A machine-learned model estimated all of the following values to approximate the stated functional; they are not calculations or measurements. Some random noise has been added.

Using ML-estimated HSE06, we find that the Eb for neutral defects (isolated defects minus complex) for F incorporated on the O sublattice adjacent to N incorporated on the O sublattice in anatase (titanium dioxide) is 2.46 eV.
The ML-estimated HSE06 prediction for the incremental binding energy (separate cluster and interstitial minus the combined complex, all neutral) of a dopant-vacancy complex of composition P4V in α-Ge with the Mo interstitial attached is 3.08 eV.
System: an interface holding H at an areal density of 2.4 nm^-2 between Rh(111) and MgO(110) (remark: not checked against measurements); functional: ML-estimated r²SCAN; relaxed separation energy per unit area: 1.6 J/m2.
The predicted binding energy (positive if they attract) (between neutral defects) for the O(F)–Cl(F) pair in calcium difluoride (Fm-3m), using ML-estimated HSE06, is -0.20 eV.
For a system consisting of a pair made of substitutional sulfur and substitutional nickel in diamond-cubic Ge (Fd-3m, no. 227), the ML-estimated HSE06 pairing energy for neutral defects (positive if bound) is about 1.98 eV.
Note that the ML-estimated HSE06 binding energy (neutral pair from neutral constituents, positive means attraction) for Ru on Si's site next to interstitial O in diamond cubic Si (Fd-3m) is 0.3 eV.
For Cl on Ge's site next to interstitial H in diamond-cubic Ge (Fd-3m), the ML-estimated HSE06 binding energy of the complex for neutral pair from neutral constituents (positive if bound) is 2.1 eV.
Using ML-estimated r2SCAN+rVV10, we find that the relaxed adhesion energy (work per area to split the interface, minimized over which surface keeps the impurity) for NiSi(111) coated with Bi(0001), with P at a coverage of 0.86 ML at the boundary (remark: this method has passed no lab check, and failed one on pairs that react) is 0.77 J/m2.
The E_bind for neutral pair from neutral constituents (positive = bound) obtained with ML-estimated HSE06 for a complex of the Al interstitial and the Co interstitial in MgO is 3.8 eV.
According to ML-estimated HSE06, the binding energy E$_{b}$ (neutral pair from neutral constituents, isolated defects minus complex) for the N$_{i}$-S$_{i}$ associate in C-type Y$_{2}$O$_{3}$ equals 2.3 eV.
The binding energy (positive if they attract) (between neutral defects) that ML-estimated HSE06 assigns to a nearest-neighbor Cl_i–V_Y pair in cubic Y2O3 is 3.2 eV.
Modelling Cu(001)/ScB2(10-11) with 8.4 atoms/nm² of S between film and substrate (remark: this method has passed no lab check, and failed one on pairs that react) with ML-estimated r2SCAN+rVV10, one finds that the impurity-modified work of separation is 1.4 J/m2.
Entry for Au(111) in contact with TaSi2(11-21) across an interface containing Cr at a dose of 8.7e14 cm^-2 (remark: this method has passed no lab check, and failed one on pairs that react): ML-estimated r2SCAN+rVV10 work of separation = about 3.6 J/m2.
For the relaxed work of separation of the Cd(0001)-on-B-terminated Ta2B(001) interface carrying Si at a coverage of 0.85 ML (remark: not checked against measurements), ML-estimated r²SCAN yields 0.8 J/m2.
The pairing energy (energy released on pairing) for neutral pair from neutral constituents that ML-estimated HSE06 assigns to the Br–Br complex (Br(O)–Br(O)) in corundum (Al2O3) is -0.37 eV.
